These calculated values have been blurred a little, so none is exact

C (Fd-3m), nearest-neighbour configuration of the B_C substitutional defect and H at an interstitial site; approximate HSE06; binding energy (positive if they attract) (B_C(-1) + H_i(0) → B_C–H_i(-1)): -0.07 eV
4H-SiC, substitutional F on the C site adjacent to C substituting for Si; approximate HSE06; complex binding energy for total charge -3: 2.54 eV
hexagonal La2O3, O vacancy paired with the O vacancy; approximate HSE06; fixed-charge binding energy for v_O(+1) + v_O(+2) → v_O–v_O(+3): -0.14 eV
monoclinic ZrO2, Nb_Zr-V_O pair; approximate HSE06; -2/-3 charge-state transition energy above the VBM: 5.6 eV
Y2O3, F atom at an interstitial site [-1], bixbyite; approximate r2SCAN; energy barrier for diffusion (excluding formation) (in all three dimensions): 1.71 eV
fluorite CaF2, H at an interstitial site paired with Y at a site normally held by Ca at nearest-neighbour distance; approximate HSE06; charge-conserving binding energy for Y_Ca(+1) + H_i(-1) → Y_Ca–H_i(0): 0.92 eV
monoclinic HfO2 (P21/c), Sr_Hf-V_O complex; approximate HSE06 (remark: the host may rearrange around Sr_Hf(0)); binding energy (positive if they attract) (between neutral defects): 7.2 eV
alpha-Al2O3 (R-3c), single H interstitial with F substituting for O as its nearest neighbour; approximate HSE06; pair binding energy (F_O(+1) + H_i(-1) → F_O–H_i(0)): 1.4 eV
α-quartz SiO2, interstitial Li atom adjacent to C on the O sublattice; approximate HSE06; thermodynamic charge transition level (0/-1) from the valence band: 4.42 eV
wurtzite AlN (P63mc), C atom occupying a N site next to a Ga atom occupying an Al site; approximate HSE06 (remark: C_N–Ga_Al(+5) may not be converged; C_N(+5) may not be converged); binding energy (positive if they attract) (Fermi level at the valence band's top): 1.13 eV
wurtzite GaN, first-neighbour pair formed by Zn occupying one Ga site and Li substituting for Ga; approximate HSE06 (remark: the host may rearrange around Li_Ga–Zn_Ga(+1); a lower state of Li_Ga–Zn_Ga(+1) may be missing; the host may rearrange around Li_Ga–Zn_Ga(0)); +1/0 ionization level above the VBM: 0.99 eV
hexagonal GeO2, N_O-N_O complex; approximate HSE06; complex binding energy for total charge 0: 0.99 eV
InGaZnO4 (P2/m), nearest-neighbor pair of an extra, interstitial hydrogen atom and an aluminum atom occupying a gallium site, an ordered alloy; approximate HSE06; binding energy (positive if they attract) (Al_Ga(0) + H_i(+1) → Al_Ga–H_i(+1)): 0.27 eV
orthorhombic Si2N2O, B_Si-B_Si pair; approximate HSE06 (remark: the host may rearrange around B_Si–B_Si(0)); transition level above valence band (0/-1): 1.57 eV
SiGe, ordered as zinc blende (the real alloy is random), Sb_Si-V_Si pair; approximate HSE06 (remark: Sb_Si–v_Si(+1) can rearrange into a lower defect; Sb_Si–v_Si can rearrange into a lower defect); fixed-charge binding energy for Sb_Si(+1) + v_Si(0) → Sb_Si–v_Si(+1): 0.16 eV
zinc-blende GaAs, C_As-Zn_Ga complex; approximate HSE06; charge-neutral pair binding energy: -0.97 eV